Estimated by a model fitted to DFT

Formula & Method & Remark & Work of separation [J/m²] \\
\hline
hexagonal BN(0001) covered by Cr(100) & surrogate r²SCAN+rVV10 & this method failed a lab check: work of separation & 0.38 \\
Mg(0001)/B-terminated ScB₂(0001) interface & surrogate r²SCAN+rVV10 & this method has passed no lab check, and failed one on pairs that react & 4.07 \\
CsAu(110) covered by CaSnF₆(011̄2) & surrogate r²SCAN+rVV10 & - & 0.49 \\
Ti(0001) covered by V₃Sn(100) & surrogate r²SCAN+rVV10 & - & 4.23 \\
F-43m CdSe(100) on R3c Ag3AsS3(11-20) & surrogate r²SCAN+rVV10 & - & 0.73 \\
Ni₃C(011̄2) covered by WP₂(010) & surrogate r²SCAN+rVV10 & - & 3.23 \\
Fm-3m Pt(111) on P-3m1 Ta2C(0001) & surrogate r²SCAN+rVV10 & - & 6.17 \\
Sr₃V₂O₈(0001) covered by ScPd₃(100) & surrogate r²SCAN+rVV10 & this method failed a lab check: work of separation & 1.01 \\
ThNi₂(0001) covered by TiH₂(101) & surrogate r²SCAN+rVV10 & - & 2.95 \\
Im-3m Nb(110) on Pnnm RuP2(101) & surrogate r²SCAN+rVV10 & this method failed a lab check: work of separation & 4.4 \\
Na₂Se(110) covered by Cs₂S(100) & surrogate r²SCAN+rVV10 & - & 0.33 \\
InSe(0001) (P6₃/mmc) covered by PtCoO₂(0001) & surrogate r²SCAN+rVV10 & this method failed a lab check: work of separation & 1.74 \\